Surrogate-model predictions for known or invented materials (not first-principles results).

Calculations on V3Al/Al2O3 with ML-DFT-r2SCAN (remark: a learned potential made the glass) yield an unrelaxed W_ad of 2.00 J/m².
Calculations on Sc7TaB24O48 (P1) with ML-r2SCAN+U, with HSE06's ε∞ yield a static dielectric constant κ of 5.62.
With ML-DFT-HSE06, we obtain for Ta4ZnInFe8Sn2 (C222) an estimated bandgap of 0.00 eV.
Calculations on Zn migration by the vacancy mechanism in ZnInSbSe (R3m) (charge: 1, path: the easiest) with ML-r2SCAN on a learned potential's paths yield a migration barrier of 0.99 eV.
With ML-DFT-r2SCAN, we obtain for monoclinic SrYAgO3 (P21/m) an estimated bandgap of 2.67 eV.
With an ML model of a learned potential, we obtain for amorphous Si43Mg29Ti28 oxide a mass density of 2.95 g/cm3.
With ML-r2SCAN+rVV10, we obtain for monoclinic Ac2SiGeTeO5 (P21) a conduction-band effective mass of 0.97 m_e.
Calculations on a TaIr3(110)/PtF4(110) junction with ML-r2SCAN+rVV10 (remark: this method failed a lab check) yield an ideal work of separation of 3.62 J/m².